A fitted model's guesses:

Calculations on B10H12O14Fe2 in P-1 with ML-r2SCAN+rVV10 yield a Debye temperature (ΘD) of 448 K.
Calculations on Ce2CrCl in R-3m with ML-r2SCAN yield a Debye temperature (ΘD) of 233 K.
Calculations on SrMg2Ni6P6 in P1 with ML-r2SCAN yield a Debye temperature (ΘD) of 425 K.
Calculations on ScCr9Co16Sb14 in P4/nmm with ML-r2SCAN yield a Debye temperature (ΘD) of 362 K.